compound; space group; theory; result
K3AsS4; Cmc21; ML-r2SCAN and r2SCAN+rVV10; electronic permittivity 3.55
SnTi₄O₁₀; P1̄, no. 2; ML-DFT (r2SCAN); electronic permittivity by r2SCAN 6.21
Na2BiSbSe4; Cm; ML-DFT (r2SCAN); electronic permittivity 10.0
Ca₃Na₂Ge₃O₁₀; C2/c, no. 15; ML-hybrid DFT (HSE06); electronic permittivity 2.81